Predictions of a model fitted to DFT for known or invented materials (not first-principles results)

formula	space group	functional	remark	result
Si0.8Tb0.2N1.27 deposited on InAs	-	ML-r2SCAN with hybrid band edges	a learned potential made the glass; this method failed a lab check; 4f levels left out	ΔE_c (barrier for electrons) 2.89 eV
monoclinic Sr3CaHf4As8O32(131) surface	Cm	ML-GGA-PBEsol	-	E_surf 0.66 J/m²